Values estimated by a neural network for materials that may not exist (not calculations).

With ML-r²SCAN, we obtain for the TaSi$_{2}$/CdTe(110) contact an interfacial energy of 1.67 J/m². Calculations on Pd on 3C-SiC(001) with ML-r²SCAN yield an interfacial energy of -0.37 J/m². Calculations on the Hf$_{5}$Si$_{3}$/ZnO(0001) contact with ML-r²SCAN yield an interfacial energy of -3.02 J/m². Calculations on the Ir/diamond(111) contact with ML-r²SCAN yield an interfacial energy of 3.78 J/m².